Task: estimate the ML-r2SCAN with HSE06 band edges result for Al on Ge's site in Ag2GeS3 (space group Cmc21) (remark: further charges may be stable).
Answer: transition level below conduction band (0/-1) 1.49 eV

Task: estimate the ML-r2SCAN+rVV10 with HSE06 band edges result for cubic NaI(100) grown on tetragonal CdZnTe2(100) [zincblende (110)].
Answer: conduction offset (film less substrate) 1.68 eV

Q: What does ML-r2SCAN+rVV10 give for La8Bi3SbTe4 (space group R-3m)?
A: The elastic constant (C12) is 28 GPa.

Q: What does ML-r2SCAN with spin–orbit coupling give for Ba2Sn3O8 (space group P63mc)?
A: The r2SCAN gap with the coupling is 2.65 eV.